# Learned estimates of DFT results for real and hypothetical materials

We ran ML-r2SCAN+rVV10 on BiAsSe₃ (P2₁/m) (temperature: 300) and found that its mean lattice thermal conductivity with one isotope of each element at 300 K by the Boltzmann equation in r2SCAN is 1.06 W/(m K).
When the a-SiO₂/a-HfO₂ heterostructure with a ternary oxide interlayer of 50 cation% Lu and 50 cation% Ce at a cation sheet density of 3.6×10¹⁴ cm⁻² is calculated with ML-r2SCAN (remark: a learned potential made the glass; this method failed a lab check; the HfO2 is largely crystalline), the threshold shift is -0.371 V.